Surrogate-model predictions

Crystal  Method  Remark  Separation work [J m⁻²]
orthorhombic zinc silicon nitride (010)/monoclinic zirconium trisulfide (001)  estimated r²SCAN+rVV10  -  0.37
cubic calcium(111)/tetragonal niobium arsenide (001)  estimated r²SCAN+rVV10  -  2.36
C49 zirconium disilicide (001)/fcc platinum(111)  estimated r²SCAN+rVV10  -  4.71
fcc copper(100)/pyrochlore calcium pyroniobate (110)  estimated r²SCAN+rVV10  this method failed a lab check: work of separation  0.75